Estimates, from a fitted model

Among its properties, Co$_{1.9}$Tl$_{0.1}$O$_{3}$ has an ML-estimated band gap energy of 1.0 eV.